Q: What does ML-r2SCAN meta-GGA give for K₂O₁₂SnU₃ (P2₁2₁2₁)?
A: The predicted direct band gap is 2.25 eV.

Q: What does ML-r2SCAN+rVV10 give for a C15 YPt₂ (100)/cubic ZnSe (110) stack?
A: The interface dipole potential is -0.77 eV.